{"formula": "In3Cu2NiY3", "sg": "No. 189", "xc": "ML-DFT (r2SCAN)", "product of electrical resistivity ρ and carrier mean free path λ [×10⁻¹⁶ Ω m²]": 16.1}
{"formula": "SnCuRhZr", "sg": "No. 8", "xc": "ML-DFT (r2SCAN)", "DOS effective mass m_d* of the conduction band [m_e]": 1.88}
{"formula": "Bi2O6S", "sg": "No. 15", "case": "H at an interstitial site, in the growth that favours it most", "xc": "ML-r2SCAN with HSE06 band edges", "remark": "further charges may be stable", "formation energy at the VBM for charge state +1 [eV]": -1.34}
{"formula": "BiKO3(11-20)", "sg": "No. 163", "case": "from the bulk band edges", "xc": "ML-DFT (r2SCAN)", "electron affinity (EA) [eV]": 5.32}
{"formula": "Sn2SF2", "sg": "No. 11", "xc": "ML-r2SCAN+rVV10", "energy difference between the first and second conduction bands [eV]": 0.37}
{"formula": "Mn3Ni2S8", "sg": "No. 31", "xc": "ML-r2SCAN+U shifted to the HSE06 gap", "zero-frequency electronic refractive index": 3.91}
{"formula": "RaSrAl4O8", "sg": "Imm2", "xc": "ML-DFT (r2SCAN)", "elastic stiffness C13 [GPa]": 56}
{"formula": "Ho4CrMo3O16F4", "sg": "P21/c", "xc": "ML-DFT (r2SCAN)", "volume per atom [A^3/atom]": 13.5}